{"formula": "Sc6UC6", "sg": "P1", "xc": "ML-r2SCAN, quasi-harmonic to first order", "αV/3 at 300 K (r2SCAN) [ppm/K]": 7.1}
{"formula": "Ru2B3 (10-10) covered by TaN (10-11) (P-62m)", "xc": "ML-r2SCAN+rVV10", "remark": "this method failed a lab check", "work of interfacial separation [J/m²]": 3.45}
{"formula": "CdYbSb", "sg": "P63/mmc, No. 194", "xc": "ML-r2SCAN meta-GGA", "resistivity ρ at 300 K [uOhm cm]": 46}
{"formula": "ZnAuFe", "sg": "F-43m, No. 216", "case": "(210) slab", "xc": "ML-r2SCAN meta-GGA", "surface energy per unit area [J/m²]": 1.13}
{"formula": "Ir2OsNi2", "sg": "C2/m, No. 12", "xc": "ML-r2SCAN meta-GGA", "shear modulus [GPa]": 156}
{"formula": "Ca4SiTe2", "sg": "I-42d, No. 122", "case": "temperature: 300", "xc": "ML-r2SCAN meta-GGA", "average lattice thermal conductivity κL at 300 K without isotope scattering (Boltzmann transport equation, r2SCAN) [W/(m K)]": 1.60}
{"formula": "cubic antiperovskite ZnNi3N", "case": "(100) slab", "xc": "ML-RPBE", "ΔE_ads(CO) at the RPBE level [eV]": -1.74}
{"formula": "CuIrSr6", "sg": "R-3, No. 148", "xc": "ML-r2SCAN meta-GGA", "bulk modulus [GPa]": 17.9}
{"formula": "ZrNa2GeTe4", "sg": "P2/m, No. 10", "case": "neutral Te vacancy, Te-rich", "xc": "ML-r2SCAN meta-GGA", "defect formation energy [eV]": 2.32}
{"formula": "YIrCuSn", "sg": "F-43m", "xc": "ML-r2SCAN meta-GGA", "Drude plasma frequency [eV]": 4.71}
{"formula": "P3O8H", "sg": "P21/m, No. 11", "xc": "ML-r2SCAN+U", "predicted Eg [eV]": 6.45}
{"formula": "double-layer ZrSeS", "xc": "ML-r2SCAN+rVV10", "remark": "this method failed a lab check", "interlayer separation energy [J/m²]": 0.278}
{"formula": "ScTlS2", "sg": "P63/mmc, No. 194", "xc": "ML-r2SCAN meta-GGA", "electron effective mass [m₀]": 0.92}
{"formula": "Mo2Nb10C11", "sg": "Cm, No. 8", "xc": "ML-r2SCAN meta-GGA", "shear modulus [GPa]": 187}
{"formula": "Co2GeO4", "sg": "Imma", "xc": "ML-r2SCAN+U", "remark": "without LO-TO splitting", "highest phonon wavenumber at q = 0 (without LO–TO splitting) [cm-1]": 721}
{"formula": "NiO5S", "sg": "Cmmm, No. 65", "case": "at 300 K", "xc": "ML-r2SCAN+U+rVV10", "phonon thermal conductivity of the isotopically pure crystal [W/(m K)]": 3.07}